film of Ag (001) on TiC (110)
functional: ML-r2SCAN+rVV10
remark: this method failed a lab check
ideal work of separation (W_sep): 2.37 J/m2

RuAl(110) on B-ended TaB2(0001) (aluminium diboride structure)
functional: ML-r2SCAN+rVV10
remark: this method failed a lab check
ideal work of separation (W_sep): 4.11 J/m2

film of Li (110) on α-cristobalite-type SiO2 (111)
functional: ML-r2SCAN+rVV10
remark: this method failed a lab check
ideal work of separation (W_sep): 1.43 J/m2

Tl(0001) on Sr-ended SrHfO3(101) (orthorhombic perovskite structure)
functional: ML-r2SCAN+rVV10
remark: this method failed a lab check
ideal work of separation (W_sep): 0.60 J/m2

film of Pb (111) on LaOBr (001)
functional: ML-r2SCAN+rVV10
remark: this method failed a lab check
ideal work of separation (W_sep): 0.24 J/m2

film of In (101) on Ti2N (110)
functional: ML-r2SCAN+rVV10
remark: this method failed a lab check
ideal work of separation (W_sep): 2.59 J/m2

film of Cu3Au (111) on MgAl2O4 (001)
functional: ML-r2SCAN+rVV10
remark: this method failed a lab check
ideal work of separation (W_sep): 0.71 J/m2

Cd(0001) on CaF2(111) (fluorite structure)
functional: ML-r2SCAN+rVV10
remark: this method failed a lab check
ideal work of separation (W_sep): 0.32 J/m2

film of AgMg (110) on V2C (111)
functional: ML-r2SCAN+rVV10
remark: this method failed a lab check
ideal work of separation (W_sep): 2.34 J/m2

film of Cu (001) on Li2O (110)
functional: ML-r2SCAN+rVV10
remark: this method failed a lab check
ideal work of separation (W_sep): 1.11 J/m2

film of Ir (111) on Si-terminated Mo3Si (110)
functional: ML-r2SCAN+rVV10
remark: this method failed a lab check
ideal work of separation (W_sep): 4.52 J/m2

Cu3Au(111) on Hf-ended SrHfO3(010) (orthorhombic perovskite structure)
functional: ML-r2SCAN+rVV10
remark: this method failed a lab check
ideal work of separation (W_sep): 1.14 J/m2

film of Mo (110) on LaInO3 (100)
functional: ML-r2SCAN+rVV10
remark: this method failed a lab check
ideal work of separation (W_sep): 2.73 J/m2

film of Ca (111) on Al-terminated AlB2 (0001)
functional: ML-r2SCAN+rVV10
remark: this method failed a lab check
ideal work of separation (W_sep): 2.25 J/m2

film of Au (111) on ThO2 (110)
functional: ML-r2SCAN+rVV10
remark: this method failed a lab check
ideal work of separation (W_sep): 0.81 J/m2

film of La (111) on Zr-terminated SrZrO3 (101)
functional: ML-r2SCAN+rVV10
remark: this method failed a lab check
ideal work of separation (W_sep): 1.61 J/m2

film of K (110) on Y2SiO5 (001)
functional: ML-r2SCAN+rVV10
remark: this method failed a lab check
ideal work of separation (W_sep): 0.57 J/m2

film of Ba (110) on PdSi (111)
functional: ML-r2SCAN+rVV10
remark: this method failed a lab check
ideal work of separation (W_sep): 2.15 J/m2

film of Ir (111) on CoSi2 (111)
functional: ML-r2SCAN+rVV10
remark: this method failed a lab check
ideal work of separation (W_sep): 4.34 J/m2

La(111) on Li2SiO3(100) (lithium metasilicate structure)
functional: ML-r2SCAN+rVV10
remark: this method failed a lab check
ideal work of separation (W_sep): 0.72 J/m2

film of Sn (100) on NaF (110)
functional: ML-r2SCAN+rVV10
remark: this method failed a lab check
ideal work of separation (W_sep): 0.36 J/m2

Sb(0001) on PtSi(111) (MnP structure)
functional: ML-r2SCAN+rVV10
remark: this method failed a lab check
ideal work of separation (W_sep): 1.01 J/m2

film of Pt (001) on Ta-terminated TaB2 (0001)
functional: ML-r2SCAN+rVV10
remark: this method failed a lab check
ideal work of separation (W_sep): 6.31 J/m2

Cr(110) on MoB(112) (α-MoB structure)
functional: ML-r2SCAN+rVV10
remark: this method failed a lab check
ideal work of separation (W_sep): 4.48 J/m2

AgMg(110) on Ti-ended PbTiO3(100) (tetragonal perovskite structure)
functional: ML-r2SCAN+rVV10
remark: this method failed a lab check
ideal work of separation (W_sep): 1.27 J/m2

film of Pb (111) on SrMoO4 (112)
functional: ML-r2SCAN+rVV10
remark: this method failed a lab check
ideal work of separation (W_sep): 0.38 J/m2

film of Co (0001) on WSi2 (101)
functional: ML-r2SCAN+rVV10
remark: this method failed a lab check
ideal work of separation (W_sep): 4.05 J/m2

film of Mo (110) on IrSi (011)
functional: ML-r2SCAN+rVV10
remark: this method failed a lab check
ideal work of separation (W_sep): 4.36 J/m2

film of NiAl (110) on β-gallia-type Ga2O3 (100)
functional: ML-r2SCAN+rVV10
remark: this method failed a lab check
ideal work of separation (W_sep): 0.86 J/m2

film of Al (111) on N-terminated Ta2N (11−21)
functional: ML-r2SCAN+rVV10
remark: this method failed a lab check
ideal work of separation (W_sep): 2.20 J/m2

W(110) on W-ended W2B(001) (CuAl2 structure)
functional: ML-r2SCAN+rVV10
remark: this method failed a lab check
ideal work of separation (W_sep): 6.37 J/m2

film of Cd (0001) on polar orthorhombic hafnia-type HfO2 (100)
functional: ML-r2SCAN+rVV10
remark: this method failed a lab check
ideal work of separation (W_sep): 0.49 J/m2